the HfCd/HfO2 interface was studied in ML-DFT (r2SCAN) (remark: a learned potential made the glass), where its unrelaxed work of separation equals 1.94 J/m².

Within ML-DFT (r2SCAN), the CuMo/ZrO2 interface, with 7 O/nm² at the interface (remark: a learned potential made the glass) is found to have a unrelaxed work of separation of 2.76 J/m².

Within ML-DFT (r2SCAN), crystalline Sr3N on amorphous SiO2 (remark: a learned potential made the glass) is found to have a unrelaxed work of separation of 2.90 J/m².

Within ML-DFT (r2SCAN), Pt3Os on amorphous HfO2 (remark: a learned potential made the glass) is found to have a unrelaxed work of separation of 1.60 J/m².